Machine-learning estimates, not calculations

Formula & Method & Remark & Ideal work of separation (W_sep) [J/m²] \\
\hline
Hf3Si2(100) (P4/mbm) on AgInSe2(110) (I-42d) & ML-estimated r2SCAN+rVV10 & this method failed a lab check: work of separation & 2.38 \\
Fd-3m ZrMo2(111) on Pm-3m ZrRh3(111) & ML-estimated r2SCAN+rVV10 & - & 5.3 \\
Cu(100) (Fm-3m) on PtO2(100) (Pnnm) & ML-estimated r2SCAN+rVV10 & this method failed a lab check: work of separation & 3.03 \\
DyH2(111) (Fm-3m) on BaAg2(121) (Imma) & ML-estimated r2SCAN+rVV10 & - & 1.17 \\
P21/c ZrO2(110) on P213 FeSi(100) & ML-estimated r2SCAN+rVV10 & - & 1.56 \\
Ag2SO4(011) (Fddd) on NaI(110) (Fm-3m) & ML-estimated r2SCAN+rVV10 & - & 0.71 \\
Fe(100) (Im-3m) on TlInSe2(110) (I4/mcm) & ML-estimated r2SCAN+rVV10 & this method failed a lab check: work of separation & 1.82 \\
Mo2GaC(0001) (P63/mmc) on RbDyO2(0001) (R-3m) & ML-estimated r2SCAN+rVV10 & this method failed a lab check: work of separation & 0.42 \\